Task: estimate the ML-r2SCAN result for Cu4Ru4O13(0001) (R-3m).
Answer: γ_surf 1.16 J m⁻²

Task: estimate the ML-HSE06 on a learned potential's paths result for Vac_Se migration in strontium monoselenide (SrSe) (Fm-3m) (ion charge: -2, path: the easiest).
Answer: activation energy for migration 1.83 eV

Task: estimate the ML-r2SCAN result for crystalline RhW on amorphous HfO2 (remark: a learned potential made the glass; this method failed a lab check).
Answer: EWF 4.34 eV

Q: What does ML-r2SCAN give for the (100) surface of Mn6Ni7 (P1)?
A: The γ_surf is 2.09 J m⁻².

Task: estimate the ML-r²SCAN+rVV10 with HSE06 band edges result for single-layer GaSe supported on PdTe2 (remark: this method failed a lab check).
Answer: n-type barrier height 1.32 eV

Task: estimate the ML-r²SCAN+rVV10 result for Mg2LaIn2Sb4 (C2/m).
Answer: plasma frequency 2.96 eV

Task: estimate the ML-r2SCAN result for Sr3Sc4O9 (R3).
Answer: hole mass 4.3 m_e

Q: What does ML-r²SCAN+rVV10 with HSE06 band edges give for Re(0001) on MgWO4(010)?
A: The n-type barrier height is 0.63 eV.

Q: What does ML-r2SCAN give for Hf2Cu in contact with GaN(0001)?
A: The energy per unit interface area is -1.13 J m⁻².

Task: estimate the ML-r²SCAN+rVV10 result for amorphous SiBaBOxNy (Si:Ba:B = 71:15:14, O:N = 40:60) (remark: a learned potential made the glass).
Answer: E_form -1.81 eV/atom

Q: What does ML-r2SCAN give for Y8FeAu2O6 (C2/m)?
A: The plasma frequency is 2.06 eV.

Task: estimate the ML-r2SCAN result for InNbPtO5(PtO3) (Pca21) (calculated at 300 K).
Answer: lattice thermal conductivity κ_l in the absence of isotopic disorder 11.5 W/(m·K)